Output of a DFT surrogate for materials that may not exist (not simulated directly):

With ML-r2SCAN+rVV10, we obtain for Th4As2PTe (space group P2/m) an interband ε2 (0.75 eV) of 15.6.
With ML-r2SCAN meta-GGA, we obtain for SrCd intermetallic (space group #65) an interband ε2 (0.75 eV) of 33.1.
With ML-r2SCAN meta-GGA, we obtain for LaAu2Al2 (space group I4/mmm) an interband ε2 (0.75 eV) of 34.8.
Calculations on Y3AsB3Sn2 (space group #189) with ML-r2SCAN meta-GGA yield an interband ε2 (0.75 eV) of 18.8.
With ML-r2SCAN meta-GGA, we obtain for Co2Ni7Pt2 intermetallic (space group #12) an interband ε2 (0.75 eV) of 65.
Calculations on Ta4Ti2V4C9 (tantalum titanium vanadium carbide) (space group #71) with ML-r2SCAN meta-GGA yield an interband ε2 (0.75 eV) of 43.6.
With ML-r2SCAN meta-GGA, we obtain for CaZrCu3Ag2Sb3 (space group #63) an interband ε2 (0.75 eV) of 12.6.
With ML-r2SCAN meta-GGA, we obtain for TiMo3N4 (titanium molybdenum nitride) (space group #25) an interband ε2 (0.75 eV) of 25.5.
With ML-r2SCAN+rVV10, we obtain for VSnTeSe (space group Pmna) an interband ε2 (0.75 eV) of 23.0.
Calculations on Sr7La2Cu11 intermetallic (space group #119) with ML-r2SCAN meta-GGA yield an interband ε2 (0.75 eV) of 49.3.
With ML-r2SCAN meta-GGA, we obtain for In9Ga2Sb (space group P4/mmm) an interband ε2 (0.75 eV) of 95.
Calculations on Y2ScCIn (space group #123) with ML-r2SCAN meta-GGA yield an interband ε2 (0.75 eV) of 18.2.
Calculations on Y9ON6F5 (space group #8) with ML-r2SCAN meta-GGA yield an interband ε2 (0.75 eV) of 4.23.
Calculations on Th3B2N3 (space group P2/m) with ML-r2SCAN meta-GGA yield an interband ε2 (0.75 eV) of 16.8.
With ML-r2SCAN meta-GGA, we obtain for nickel monoselenide (space group #146) an interband ε2 (0.75 eV) of 44.5.
Calculations on AlNbW2 intermetallic (space group #123) with ML-r2SCAN meta-GGA yield an interband ε2 (0.75 eV) of 43.2.
Calculations on AlPd9Sn2 intermetallic (space group #123) with ML-r2SCAN meta-GGA yield an interband ε2 (0.75 eV) of 31.9.
Calculations on PdCoNiZn intermetallic (space group #216) with ML-r2SCAN meta-GGA yield an interband ε2 (0.75 eV) of 28.1.
Calculations on Ba12Y9Sb4Pd3 (space group #6) with ML-r2SCAN meta-GGA yield an interband ε2 (0.75 eV) of 27.3.
With ML-r2SCAN meta-GGA, we obtain for Rh7IrAl8 intermetallic (space group #160) an interband ε2 (0.75 eV) of 21.0.
Calculations on Nb2PtSi (niobium platinum silicide) (space group #11) with ML-r2SCAN meta-GGA yield an interband ε2 (0.75 eV) of 44.9.
With ML-r2SCAN meta-GGA, we obtain for Sc3CuZn3 (space group Imm2) an interband ε2 (0.75 eV) of 50.1.
With ML-r2SCAN meta-GGA, we obtain for Mn4Fe2AsP3 (space group Pmm2) an interband ε2 (0.75 eV) of 38.0.
With ML-r2SCAN+rVV10, we obtain for Cr12Cu3Hg2TeS10 (space group #59) an interband ε2 (0.75 eV) of 11.1.
With ML-r2SCAN meta-GGA, we obtain for ScCd intermetallic (space group #221) an interband ε2 (0.75 eV) of 6.9.
Calculations on Pr2Mn4Sn4PtRh8 (space group #8) with ML-r2SCAN meta-GGA yield an interband ε2 (0.75 eV) of 39.6.
With ML-r2SCAN meta-GGA, we obtain for Cu9SiAl2 (space group #123) an interband ε2 (0.75 eV) of 24.1.
With ML-r2SCAN meta-GGA, we obtain for In19CuAg3Bi4 intermetallic (space group #1) an interband ε2 (0.75 eV) of 120.
With ML-r2SCAN meta-GGA, we obtain for LaPd2Al2 (space group I4/mmm) an interband ε2 (0.75 eV) of 50.1.
Calculations on Sr2PtCs (space group R3m) with ML-r2SCAN+rVV10 yield an interband ε2 (0.75 eV) of 22.4.
Calculations on Sr6MgSc4ZnPd9 (space group P4/mmm) with ML-r2SCAN meta-GGA yield an interband ε2 (0.75 eV) of 46.5.
With ML-r2SCAN meta-GGA, we obtain for Ba4Ga2Co7IrAu6 (space group #3) an interband ε2 (0.75 eV) of 34.3.